Neural-network predictions for materials that may not exist

[ML-r2SCAN with HSE06's shift] glassy Fe24Ge17P59 (remark: a learned potential made the glass; this method failed a lab check): estimated Tauc gap = 2.04 eV
[ML-r2SCAN] Zr8S3N2 (R-3m): estimated band gap = 0.00 eV
[ML-r2SCAN] As4 Ce1 K2 Np1 (P2_12_12_1, no. 19): mean electron effective mass = 13.5 electron masses
[ML-r2SCAN] Au2 Ce1 Si1 Sn1 (P4/nmm, no. 129): formation energy = -0.59 eV per atom